Machine-learning estimates, not calculations

crystal	method	remark	work of interfacial separation [J/m²]
R-3m Bi2Se3 (0001) with a P63/mmc C (0001) overlayer	ML-r2SCAN+rVV10	this method failed a lab check: work of separation	0.29
P-1 HfZrO4 (001) [baddeleyite (001)] with an I4/mcm Ta5Si3 (211) overlayer	ML-r2SCAN+rVV10	this method failed a lab check: work of separation	1.9
P63/mmc Hf (10-11) with a P63/mcm Hf5Ge3 (10-10) overlayer	ML-r2SCAN+rVV10	-	3.7
Fm-3m Ir2P (100) with a P63/mmc C (0001) overlayer	ML-r2SCAN+rVV10	-	0.8